ML-r2SCAN predicts that Mn3Pd4Zn2 (#12) has an elastic constant (C33) of 216 GPa.
ML-r2SCAN predicts that Ca4V5Zn (#123) has a reflectance (550 nm) of 51 %.
ML-HSE06 predicts that BiInO6Rh (#102) has a predicted least direct gap of 1.3 eV.
ML-r2SCAN+rVV10 gives Br16NbPa3 (#12) a hole density of states mass of 15 m_e.